Surrogate-model predictions

zinc-blende GaP, nearest-neighbor pair of a H_i interstitial and F replacing a P atom / ML-estimated HSE06 / binding energy (positive if they attract) (F_P(+1) + H_i(-1) → F_P–H_i(0)): 1.95 eV
polar orthorhombic HfO2 in Pca21, I on O's site next to Sc on Hf's site / estimated HSE06 / binding energy (positive if they attract) (Fermi level at the host's own trapped hole's level): 1.43 eV